Surrogate-model predictions

compound & symmetry & system & theory & remark & result \\
\hline
α-quartz SiO2 & - & Fe(i) [+3] & estimated r2SCAN & - & energy barrier for diffusion (excluding formation) 0.24 eV \\
SiGe & - & B on interstitial sites carrying total charge 0, ordered zinc-blende & estimated r2SCAN & - & migration energy 0.73 eV \\
WSe2 & P63/mmc & Pd migration by the interstitial mechanism, bulk 2H, charge 0 & ML-estimated r2SCAN & - & kinetic barrier to long-range diffusion 1.04 eV \\
h-BN & P63/mmc & Ca on B's site next to O on N's site & ML-estimated HSE06 & - & binding energy in the neutral charge state 6.37 eV \\
InGaZnO4 & P2/m & substitutional Y on the Ga site with interstitial H as its nearest neighbour, an ordered alloy & ML-predicted HSE06 & - & complex binding energy for total charge +1 0.24 eV \\
hexagonal La2O3 & - & single Na interstitial and one Cu atom in place of a host La atom on neighbouring sites & surrogate HSE06 & - & binding energy for all-neutral constituents 4.57 eV \\
InGaAs2 & P-4m2 & Nb migration by the interstitial mechanism, ordered zinc-blende, charge +2 & surrogate r2SCAN & - & migration energy 1.2 eV \\
BAs & F-43m & interstitial Se with charge 0, zinc-blende & surrogate r2SCAN & - & migration enthalpy 1.64 eV \\
zinc-blende GaSb & - & N_Sb-Na_i complex & ML-predicted HSE06 & - & pair binding energy (N_Sb(0) + Na_i(+1) + 2 e⁻ → N_Sb–Na_i(-1)) 0.25 eV \\
α-Al2O3 & - & nearest-neighbour pair of an empty Al lattice site and a single B atom replacing Al & surrogate HSE06 & shallow levels aren't counted & depth of the +2/+1 level below the CBM 7.36 eV \\
tetragonal rutile SnO2 & - & Ca on the Sn site next to interstitial Cu & ML-predicted HSE06 & shallow levels aren't counted & transition level above valence band (+2/+1) 0.08 eV \\
HfZrO4 & Pc & C on O's site next to Cu on Zr's site, an ordered alloy & ML-predicted HSE06 & - & binding energy (positive if they attract) (C_O(+4) + Cu_Zr(-2) → C_O–Cu_Zr(+2)) 3.8 eV \\